Surrogate-model predictions

estimated HSE06 predicts that a nearest-neighbor pair of interstitial O and a Na_i interstitial in zinc-blende InP (space group F-43m) has a binding energy (positive if they attract) (Na_i(+1) + O_i(0) → Na_i–O_i(+1)) of 0.26 eV.

ML-HSE06 gives B substituting for C next to Ga substituting for C in 4H-SiC an association energy for B_C(-1) + Ga_C(-1) → B_C–Ga_C(-2) of -0.44 eV.

ML-predicted HSE06 predicts that As on the C sublattice directly beside Sc at a site normally held by C in diamond (C) has a neutral complex dissociation energy of 3.84 eV.

ML-HSE06 predicts that a complex of F in an interstitial position and vanadium in an interstitial position in diamond cubic Si (space group Fd-3m, no. 227) has an association energy (F(i)′ + vanadium(i)^• ⇌ (F(i)–vanadium(i))^×, > 0 is attractive) of 1.31 eV.

ML-predicted HSE06 predicts that phosphorus substituting for zinc next to substitutional tantalum on the zinc sublattice in sphalerite (ZnS) has an equilibrium binding energy at the conduction band's bottom of 0.1 eV.

surrogate HSE06 gives Ag on the Ga sublattice with one Nb atom in place of a host Zn atom as its nearest neighbour in crystalline InGaZnO4, with Ga and Zn ordered in rows a binding energy for all-neutral constituents of 4.75 eV.

ML-estimated HSE06 predicts that Ca at a site normally held by Hf with Ca substituting for Hf as its nearest neighbour in monoclinic HfO2 (space group P21/c) has a binding energy (positive if they attract) (Ca_Hf(-2) + Ca_Hf(0) → Ca_Hf–Ca_Hf(-2)) of 0.86 eV.

ML-estimated HSE06 predicts that the nearest-neighbour configuration of an extra Cu atom between lattice sites and substitutional Ge on the O site in α-quartz GeO2 (space group P3121) has a fixed-charge binding energy for Ge_O(-2) + Cu_i(+1) → Ge_O–Cu_i(-1) of 2.92 eV.

ML-predicted HSE06 predicts that a complex of substitutional N on the O sublattice and Ta on the Al site in θ-Al2O3 has a binding energy when E_F lies at mid-gap of 2.09 eV.

surrogate HSE06 predicts that substitutional arsenic on the germanium sublattice paired with a lithium interstitial in SiGe, ordered as zinc blende (the real alloy is random) has a stabilization energy of the pair in As_Ge(+1) + Li_i(+1) → As_Ge–Li_i(+2) of -0.37 eV.

ML-HSE06 gives hydrogen on the germanium site beside arsenic replacing a germanium atom in diamond-cubic Ge a E_B (neutral) of 1.6 eV.

estimated HSE06 predicts that the C_Si-Fe_i pair in β-Si3N4 has a binding energy (positive if they attract) (C_Si(0) + Fe_i(+1) → C_Si–Fe_i(+1)) of 1.28 eV.

ML-predicted HSE06 gives Li on Zr's site next to Na on Zr's site in monoclinic ZrO2 a binding energy (positive if they attract) (between neutral defects) of 2.04 eV.

ML-predicted HSE06 gives a complex of sodium on the tin site and a niobium atom occupying a tin site in litharge-type SnO a binding energy of the neutral pair of 0.92 eV.

estimated HSE06 predicts that Cu at an interstitial site paired with the Be interstitial at nearest-neighbour distance in hexagonal GaN has a binding energy (positive if they attract) (Be_i(+2) + Cu_i(-1) → Be_i–Cu_i(+1)) of 1.92 eV.

ML-predicted HSE06 gives the Zn_Si-Li_i pair in quartz (SiO2) (space group P3221) a stabilization energy of the pair in Zn_Si(-1) + Li_i(+1) → Zn_Si–Li_i(0) of 1.72 eV.